Surrogate-model predictions

| Crystal | Space group | Case | Method | Remark | Result |
|---|---|---|---|---|---|
| HfZrO4 | Pc | nearest-neighbour configuration of a single As atom replacing Zr and substitutional F on the O site, an ordered alloy | ML-predicted HSE06 | shallow levels aren't counted | -2/-4 charge-state transition energy above the VBM 5.18 eV |
| 3C-SiC | - | Ti on the C site next to an extra, interstitial Fe atom | ML-predicted HSE06 | - | energy gain upon Ti_C(0) + Fe_i(0) → Ti_C–Fe_i(0) 0.6 eV |
| bixbyite In2O3 | - | single C atom replacing O and one Be atom in an interstitial position on neighbouring sites | ML-estimated HSE06 | shallow levels aren't counted | ε(+4/+2) referenced to the valence band edge 1.88 eV |
| BN | F-43m | La on B's site next to a vacancy of B | ML-predicted HSE06 | - | binding energy (attraction positive) for La_B(0) + v_B(-2) → La_B–v_B(-2) 2.39 eV |
| monoclinic HfO2 | P21/c | B occupying one Hf site and Y at a site normally held by Hf side by side | estimated HSE06 | - | charge-conserving binding energy for B_Hf(-1) + Y_Hf(-1) → B_Hf–Y_Hf(-2) 0.28 eV |
| zinc-blende GaAs | - | Ge_Ga-Sc_Ga complex | estimated HSE06 | - | binding energy evaluated at the valence band's top 0.01 eV |
| zinc-blende InP | - | C on In's site next to Sn on In's site | ML-estimated HSE06 | shallow levels aren't counted | charge transition level (+2/0) below the conduction band minimum 0.36 eV |
| diamond cubic Si | - | Se replacing a Si atom paired with a Li atom at an interstitial site | estimated HSE06 | - | charge-conserving binding energy for Se_Si(0) + Li_i(+1) → Se_Si–Li_i(+1) 0.49 eV |
| α-quartz SiO2 | - | Nb_Si-Sc_Si pair | ML-estimated HSE06 | - | pair binding energy (Nb_Si(0) + Sc_Si(-1) → Nb_Si–Sc_Si(-1)) 0.23 eV |
| β-Si3N4 | - | one B atom in place of a host Si atom and substitutional Ta on the Si site side by side | surrogate HSE06 | - | binding energy (positive if they attract) (B_Si(-1) + Ta_Si(+1) → B_Si–Ta_Si(0)) 0.9 eV |
| wurtzite GaN | - | Br replacing a N atom paired with an Y atom occupying a Ga site | ML-estimated HSE06 | - | binding energy (positive if they attract) (Br_N(+2) + Y_Ga(0) → Br_N–Y_Ga(+2)) 0.07 eV |
| germanium | - | nearest-neighbor pair of an extra, interstitial Fe atom and O replacing a Ge atom | ML-estimated HSE06 | - | equilibrium binding energy at the valence band's top 0.54 eV |
| zinc-blende SiGe | - | Ag on Ge's site next to B on Si's site, an ordered alloy | estimated HSE06 | - | binding energy associated with Ag_Ge(+1) + B_Si(-1) + h⁺ → Ag_Ge–B_Si(+1) 0.61 eV |
| wurtzite AlN | - | As_Al-C_N complex | ML-predicted HSE06 | - | neutral binding energy 3.23 eV |
| rhombohedral perovskite LaAlO3 | - | substitutional tungsten on the aluminum sublattice beside a strontium atom occupying a lanthanum site | ML-predicted HSE06 | shallow levels aren't counted | +1/0 charge-state transition energy above the VBM 3.6 eV |
| InGaZnO4 | P2/m | Be_Ga substitutional defect adjacent to the Y-on-In substitution, an ordered alloy | ML-HSE06 | - | binding energy for all-neutral constituents 0.1 eV |
| MgO | Fm-3m | F_O substitutional defect adjacent to the Te-on-O substitution | ML-predicted HSE06 | - | reaction energy gain for F_O(+1) + Te_O(0) → F_O–Te_O(+1) 0.32 eV |
| cubic AlAs | - | Ag on Al's site next to interstitial Na | estimated HSE06 | shallow levels aren't counted | energy of the 0/-1 transition above the valence band top 0.72 eV |
| ceria (CeO2) | - | Sr on the Ce site beside a Ni atom occupying a Ce site | ML-predicted HSE06 | shallow levels aren't counted | (-2/-3) level measured from the valence band maximum 1.73 eV |
| θ-Al2O3 | - | Ca_Al-Na_i complex | estimated HSE06 | - | binding energy, neutral complex from neutral partners 6.43 eV |
| wurtzite BeO | - | nearest-neighbour pair of Na occupying one Be site and Ge at a site normally held by Be | ML-predicted HSE06 | shallow levels aren't counted | +1/-1 level, VBM-referenced 5.68 eV |
| C54 TiSi2 | - | vacancy-assisted Mg on Si sites (with V_Si) | estimated r2SCAN | - | diffusion barrier 1.17 eV |
| orthorhombic Si2N2O | - | complex of Zr occupying one Si site and W occupying one Si site at nearest-neighbour separation | ML-HSE06 | shallow levels aren't counted | 0/-1 ionization level above the VBM 5.09 eV |
| sphalerite ZnSe | - | Sb_Zn-F_i pair | estimated HSE06 | shallow levels aren't counted | energy of the 0/-1 transition above the valence band top 2.36 eV |
| ZnTe | F-43m | Sb in interstitial configuration carrying total charge 0, zinc-blende | estimated r2SCAN | - | energy barrier for diffusion (excluding formation) 0.58 eV |
| 2H-WSe2 | P63/mmc | Si on W's site next to interstitial Cl | ML-predicted HSE06 | - | binding energy for E_F pinned at the conduction band's bottom 1.1 eV |
| rutile GeO2 | - | Na on Ge's site next to Te on O's site | estimated HSE06 | shallow levels aren't counted | +3/+2 level, VBM-referenced 1.05 eV |
| rutile TiO2 | - | As at a Ti site paired with Nb on the Ti site | surrogate HSE06 | - | binding energy, neutral complex from neutral partners 0.61 eV |
| CdTe | - | Zr interstitial [+1], zinc-blende | surrogate HSE06 | - | migration energy 1.37 eV |
| ZrO2 | P42/nmc | -2 state of C_O + V_O complex, tetragonal | ML-r2SCAN | - | activation energy for migration 2.74 eV |
| β-Ga2O3 | - | Mn on Ga's site next to P on Ga's site | estimated HSE06 | - | charge-conserving binding energy for Mn_Ga(0) + P_Ga(+2) → Mn_Ga–P_Ga(+2) 0.18 eV |
| HfSiO4 | I41/amd | vanadium interstitial defect adjacent to a Ta substitutional on Hf | estimated HSE06 | shallow levels aren't counted | trap level Et − Ev (+/2+) 3.89 eV |